Estimates, from a fitted model

For each compound: ML-estimated band gap [eV]; ML-estimated shear modulus [GPa]; ML-estimated total thermal conductivity [W/m·K]; ML-estimated formation energy [eV/atom]
Ge0.97Si0.03S (R3m) is 1.67 20.2 1.51 -0.36
Ca₂NiReO₆ (P2₁/c) is 0.55 66 2.99 -2.36
Zr₀.₈Ru₀.₂O₂ is 2.06 81 3.60 -3.26
Fe₁.₉₄Co₀.₀₆WO₆ is 1.94 83 6.6 -1.91
Mg₀.₁Cd₀.₉SnAs₂ (I4̄2d) is 0.39 24.1 3.79 -0.17
Sb₆PtS₈I₄ is 1.47 13.0 0.91 -0.32
Sc₀.₉₉Eu₀.₀₁PSe₄ is 1.56 14.8 2.42 -0.87
Y3LuTa3BiO15 is 3.84 68 1.53 -3.30
As₄Cr₁.₂₅Ga₀.₇₅O₁₃ is 3.26 35.5 3.60 -1.64
AlH₂PO₅ is 8.18 59 4.12 -2.38
Mn₀.₀₅Zn₀.₉₅Te is 2.30 22.2 6.5 -0.58
CsAlSn₁.₉Ge₀.₁Se₆ is 2.11 11.8 0.52 -0.82
NiPb₂(CN)₆ is 3.40 16.4 1.88 0.30
EuFe₀.₉₅Mn₀.₀₅O₃ (Pnma) is 1.94 77 4.51 -2.67
Ba0.2Sr0.8Zn2N2 is 1.56 71 3.54 -0.51
TlAs0.95P0.05S2 (Cc) is 2.12 8.7 0.69 -0.27
Rb₂Cd(SeS₃)₂ is 2.32 9.8 0.68 -0.61
Na1.8Li0.2CuSbS3 is 1.78 13.9 0.66 -0.78
Gd2Ge2Se5 is 1.11 26.5 0.83 -1.25
Na₃OF (Pnma) is 5.03 31.3 3.95 -2.09
Li2SbRu2O7 is 0.53 62 4.15 -1.61
Ag₀.₀₅Cu₀.₄₅GePb₁.₇₅S₄ is 1.57 18.4 0.59 -0.49
Cs1.6Rb0.4Ni3S4 is 1.25 12.3 1.42 -0.86
Bi₂S₀.₉₅W₀.₀₅I₂O₁₁ is 3.70 21.1 0.86 -0.97
RbAgSe is 1.41 14.4 0.88 -0.79
La₀.₇Eu₀.₃Cd₃P₃ is 0.90 31.4 2.19 -0.63
Ba₂Sb₀.₃₂S₅As₁.₆₈ is 2.05 16.2 0.69 -1.23
BaAl₂S₄ is 5.01 21.3 1.95 -1.81
Al₀.₉₉Cd₀.₁Sb₀.₉Te₀.₀₁ is 1.52 26.9 8.2 -0.24
Ca₄GdB₃S₁₀ (Cm) is 3.15 22.6 1.25 -1.61
Cs₂.₄Li₀.₆As is 0.97 5.5 0.478 -0.53
CdBSbTe is 1.46 28.7 4.93 0.01